Calculated results with some random noise added

Task: estimate the approximate HSE06 result for the nearest-neighbour pair of the N_O substitutional defect and a single O vacancy in o-HfO2 [Pca21] (remark: a level of N_O–v_O may be missing).
Answer: energy gain upon N_O(-1) + v_O(0) → N_O–v_O(-1) 0.62 eV

Q: What does approximate HSE06 give for substitutional W on the In site in the first coordination shell of a vacant In site in bixbyite In2O3?
A: The binding energy, neutral complex from neutral partners is 5.76 eV.

Q: What does approximate HSE06 give for the Be_Ga-Be_Ga pair in wurtzite GaN?
A: The binding energy for all-neutral constituents is 0.17 eV.

Q: What does approximate HSE06 give for a complex of the V_Si defect and O at an interstitial site at nearest-neighbour separation in silicon?
A: The binding energy (positive if they attract) (v_Si(-1) + O_i(0) → v_Si–O_i(-1)) is 2.17 eV.

Task: estimate the approximate HSE06 result for the Sn-on-Ga substitution and one Al atom in place of a host Ga atom side by side in β-Ga2O3.
Answer: defect-pair binding energy for Al_Ga(0) + Sn_Ga(+1) → Al_Ga–Sn_Ga(+1) 0.04 eV

Task: estimate the approximate HSE06 result for an extra, interstitial F atom beside As at a Si site in α-quartz SiO2 (remark: the host may rearrange around As_Si–F_i(-2); F_i can rearrange into a lower defect).
Answer: binding energy (positive if they attract) (As_Si(-1) + F_i(-1) → As_Si–F_i(-2)) -0.53 eV